A machine-learned model estimated all of the following values to approximate the stated functional; they are not calculations or measurements. Some random noise has been added.

The short answer is that the ML-predicted r2SCAN meta-GGA interface segregation energy (lowest-energy interface site minus semiconductor bulk site) for the In-on-Ge substitution located at the Ge(100)/Pt boundary (remark: an idealized interface) is -0.7 eV.
For the interstitial trapping energy (energy before capture minus energy after, neutral charge states throughout) for interstitial vanadium added to a monovacancy with one Bi substituted in its first shell in α-germanium, the ML-predicted HSE06 hybrid DFT value is about 2.5 eV.
The E_bind (energy cost of separating the pair) for neutral pair from neutral constituents that ML-predicted HSE06 hybrid DFT assigns to a vacancy of Se next to La on Zn's site in zinc-blende ZnSe (F-43m) is 1.9 eV.
Evaluating the total vacancy-dopant binding energy for the vacancy-centred Sb2Te2V cluster in diamond cubic Si (Fd-3m) (remark: all defects neutral) with ML-predicted HSE06 hybrid DFT gives 8.93 eV.
ML-predicted r2SCAN meta-GGA interface segregation energy for the Ru interstitial at the buried interface of Zn-covered Si(110) (remark: an idealized interface): -1.8 eV.
ML-predicted HSE06 hybrid DFT puts the interstitial binding energy (relative to the existing neutral cluster and a distant neutral interstitial, positive if bound) for the O_i defect attached to a vacant site bordered by four In in substitutional positions in Si at 0.8 eV.
If ML-predicted HSE06 hybrid DFT is used for interstitial Li next to interstitial Na in diamond cubic Si (Fd-3m), the resulting binding energy (isolated defects minus complex) for neutral pair from neutral constituents is 0.79 eV.
[ML-predicted r2SCAN meta-GGA] The dopant segregation energy (best interface site relative to the semiconductor interior, negative if the interface is preferred) for the F interstitial where Nb$_3$Ge meets Ge(110) (remark: an idealized interface) is -0.8 eV.
The value we adopt for the ML-predicted HSE06 hybrid DFT association energy (positive = bound) for neutral defects of a cobalt–aluminum defect pair (Coᵢ–Al_Ge) in zinc-blende GeSi (F4̄3m, cubic, chemically ordered alloy) is about 1.3 eV.
With exchange and correlation described by ML-predicted HSE06 hybrid DFT, the binding energy (positive if they attract) (between neutral defects) for Hf(i)–Pd(i) in silicon-I is 1.2 eV.
